Approximate values: calculated results with some random noise added.

This section concerns a substitutional N impurity at the O site paired with a substitutional Al impurity at the Hf site (N_{O}–Al_{Hf}) in HfO2 (Pca21), whose charge-state transition level (3+/1+) referenced to the VBM in approximate HSE06 is about 2.28 eV.
For F on O's site next to S on O's site in monoclinic HfO2 (P21/c) (remark: F_O–S_O(+5) may not be converged; a level of F_O–S_O may be missing), the approximate HSE06 charge-state transition level (5+/3+) referenced to the VBM is about 1.49 eV.
Note on a substitutional Sn impurity at the In site paired with a substitutional N impurity at the P site (Sn_{In}–N_{P}) in InP: charge-state transition level (1+/0) referenced to the VBM with approximate r2SCAN is about 0.7 eV.
We report the approximate HSE06 charge-state transition level (1+/0) referenced to the VBM for a substitutional N impurity at the C site paired with C on the Si site (N_{C}–C_{Si}) in 3C-SiC (F-43m) as about 1.7 eV.
Q: What is the approximate HSE06 charge-state transition level (2+/0) referenced to the VBM for N in an interstitial position paired with a substitutional Nb impurity at the Hf site (N_{i}–Nb_{Hf}) in monoclinic HfO2 (remark: Nb_Hf–N_i can rearrange into a lower defect)? A: about 1.88 eV.
System: a substitutional La impurity at the Hf site paired with a substitutional C impurity at the O site (La_{Hf}–C_{O}) in HfZrO4 (Pc, ordered alloy) (remark: the host may rearrange around C_O–La_Hf(+5); C_O–La_Hf(+5) may not be converged); functional: approximate PBE0; charge-state transition level (5+/1+) referenced to the VBM: about 3.05 eV.
Approximate PBE0 predicts the charge-state transition level (4+/2+) referenced to the VBM for a vacancy on the In sublattice paired with a substitutional N impurity at the O site (V_{In}–N_{O}) in cubic In2O3 to be 1.35 eV.
Applied to a vacancy on the Se sublattice paired with a substitutional N impurity at the Se site (V_{Se}–N_{Se}) in 2H-WSe2 (remark: N_Se–v_Se(-2) has its parts in two layers), approximate HSE06 gives the charge-state transition level (1−/2−) referenced to the VBM as 0.8 eV.
Checked the approximate r2SCAN charge-state transition level (2−/3−) referenced to the VBM for a substitutional Ti impurity at the Zr site paired with a substitutional Si impurity at the Zr site (Ti_{Zr}–Si_{Zr}) in monoclinic ZrO2 (remark: some electrons of Si_Zr–Ti_Zr(-2) may be the host's own; some electrons of Si_Zr–Ti_Zr(-3) may be the host's own) and got about 3.92 eV.
The approximate HSE06 data give the charge-state transition level (1+/0) referenced to the VBM for a substitutional Mg impurity at the In site paired with a substitutional Al impurity at the In site (Mg_{In}–Al_{In}) in c-In2O3 (remark: the host may rearrange around Al_In–Mg_In(+1)) as about -0.31 eV.
With exchange and correlation described by approximate HSE06, the charge-state transition level (2+/0) referenced to the VBM for a substitutional O impurity at the As site paired with a substitutional O impurity at the As site (O_{As}–O_{As}) in AlAs (remark: the host may rearrange around O_As–O_As(0)) is 0.6 eV.
With exchange and correlation described by approximate r2SCAN, the charge-state transition level (0/2−) referenced to the VBM for H in an interstitial position paired with a substitutional F impurity at the O site (H_{i}–F_{O}) in theta-Al2O3 (C2/m) is 5.7 eV.
The predicted charge-state transition level (2+/0) referenced to the VBM for a substitutional Zr impurity at the Y site paired with a substitutional Si impurity at the Y site (Zr_{Y}–Si_{Y}) in cubic Y2O3, using approximate r2SCAN, is about 3.4 eV.
When a vacancy on the Zn sublattice paired with a substitutional Li impurity at the Zn site (V_{Zn}–Li_{Zn}) in ZnO is treated with approximate PBE0, the charge-state transition level (1−/2−) referenced to the VBM is about 1.7 eV.
Checked the approximate HSE06 charge-state transition level (3+/2+) referenced to the VBM for Li in an interstitial position paired with a substitutional N impurity at the O site (Li_{i}–N_{O}) in m-HfO2 and got about 1.44 eV.
